Approximate values from a learned model for known or invented materials:

Calculations on intermetallic CaCu2Al2 (I4/mmm, tetragonal) with ML-r²SCAN yield an opaque-surface solar absorptance α_sol of 26.5 %.
With ML-r²SCAN, we obtain for HfRhPtAl (I-4m2) an opaque-surface solar absorptance α_sol of 47.0 %.
Calculations on Ti4VBi2 (I4/mcm) with ML-r²SCAN yield an opaque-surface solar absorptance α_sol of 45.6 %.
Calculations on intermetallic Sr8CuGa2 (C2/m, monoclinic) with ML-r²SCAN yield an opaque-surface solar absorptance α_sol of 44.5 %.